{"formula": "BaBiCa₂N", "sg": "P3₁12", "xc": "ML-r2SCAN+rVV10", "ΔH_f [eV per atom]": -1.11}
{"formula": "AlNiPt₂", "sg": "P2₁/c", "xc": "ML-r2SCAN+rVV10", "ΔH_f [eV per atom]": -0.66}
{"formula": "Al₂Cu₂₇Mn₉VW", "sg": "P1", "xc": "ML-r²SCAN", "ΔH_f [eV per atom]": -0.02}
{"formula": "BaCo₂H₆", "sg": "P6/mmm", "xc": "ML-r²SCAN", "ΔH_f [eV per atom]": -0.22}
{"formula": "HfScSn2Te12Mo2", "sg": "Pm", "xc": "ML-r2SCAN+rVV10", "ΔH_f [eV per atom]": -0.46}
{"formula": "Hg2NbCl5", "sg": "P-3", "xc": "ML-r2SCAN+rVV10", "ΔH_f [eV per atom]": -1.20}
{"formula": "GeNb₄Sn₂", "sg": "C2/c", "xc": "ML-r²SCAN", "ΔH_f [eV per atom]": -0.25}
{"formula": "Ag₃Mn₃S₈Ti", "sg": "R3̄m", "xc": "ML-r²SCAN", "ΔH_f [eV per atom]": -0.78}